Machine-learning estimates, not calculations

[estimated HSE06] CuAu-I ordered InGaAs2 [P-4m2], Ag substituting for Ga paired with a Fe_In substitution, an ordered alloy (remark: shallow levels aren't counted): -1/-2 level relative to the VBM = 0.55 eV
[ML-HSE06] h-BN, Fe at a site normally held by B next to Fe occupying one B site (remark: shallow levels aren't counted): E(-1/-2) − E_VBM = 4.32 eV
[estimated HSE06] α-quartz SiO2, first-neighbour pair formed by substitutional Te on the O site and an extra Fe atom between lattice sites (remark: shallow levels aren't counted): thermodynamic charge transition level (0/-1) from the valence band = 7.38 eV
[ML-estimated HSE06] β-Ga2O3, Ag_Ga-As_O complex (remark: shallow levels aren't counted): E(+3/+1) − E_VBM = 1.89 eV
[surrogate HSE06] monoclinic ZrO2, complex of substitutional Cd on the Zr sublattice and Ga substituting for Zr (remark: shallow levels aren't counted): ε(0/-1) above the valence band maximum = 0.93 eV
[estimated HSE06] zinc-blende InP [F-43m], complex of a V_In vacancy and an extra, interstitial Co atom (remark: shallow levels aren't counted): transition level above valence band (+2/0) = 0.02 eV
[estimated HSE06] monoclinic HfO2, V_O-Ni_i pair (remark: shallow levels aren't counted): +3/+2 level relative to the VBM = 2.22 eV
[ML-predicted HSE06] β-Si3N4, Sr_Si-Sr_Si complex (remark: shallow levels aren't counted): -1/-2 level, VBM-referenced = 2.31 eV